Estimates, from a fitted model

Columns: ML-estimated thermal conductivity [W/(m K)]; ML-estimated modulus of compression [GPa]
K8AlCd2P5: 1.05, 23.9
Eu9Ga3ReO20: 2.92, 141
Ba4HoB3O10: 1.54, 76
Ca4ErFe3O10: 3.84, 141
Rb5Te6In2: 0.60, 14.3
Ba0.95Si2Ag0.05: 4.16, 35.5
AuBO3: 12.8, 57
Gd0.98In0.02VO4: 7.9, 124